Estimates, from a fitted model

Columns: ML-estimated band-gap energy [eV]; ML-estimated Debye temperature [K]; ML-estimated high-frequency permittivity
NSiB6 = 2.62 1175 7.0
Sr10Mn7V2O28 = 1.55 478 5.7
Zn0.05Mg0.95GaAlS4 = 3.83 370 4.8
CsLaYb6S11 = 2.04 244 5.7
Sr5Nb3SiN3O10 = 2.58 442 4.7
Ge0.72Sn0.28Bi2Te4 = 0.20 155 35
Sr2Ni0.88Zn0.12TeO6 = 3.88 391 3.8
Ca0.08Ba1.92HoTaCe0.018O6.04 = 4.46 425 4.3
Sr0.1Ca2.9WO6 = 3.68 461 3.9
AgCdPr2Se4 = 1.65 204 7.4
Cs0.9Rb0.1Tl0.84Br3 = 2.05 108 4.1